formula & space group & case & theory & remark & defect formation energy with E$_{F}$ halfway between the VBM and CBM [eV] \\
\hline
Sr2MgAs2 & Cmc21 & interstitial H, in the growth that favours it most & ML-r2SCAN+rVV10 with HSE06 band edges & further charges may be stable & 1.31 \\
KSc3O5 & P-6m2 & K vacancy, in the growth that favours it most & ML-r2SCAN with HSE06 band edges & further charges may be stable & -0.32 \\
BaMg3O4 & Cmmm & Tb on Ba's site, in the growth that favours it most & ML-r2SCAN with HSE06 band edges & further charges may be stable & -0.69 \\
DyEr$_{2}$O$_{4}$I & P4/mmm, no. 123 & I on the O site, in the growth that favours it most & ML-r2SCAN with HSE06 band edges & further charges may be stable & 3.36 \\